formula  symmetry  theory  estimated E$_{g}$ [eV]
Sr14Ti7Al2Sn7O45  P21  ML-hybrid DFT (HSE06)  4.31
monoclinic C$_{8}$H$_{5}$NO$_{5}$  P2$_{1}$/c  ML-hybrid DFT (HSE06)  3.59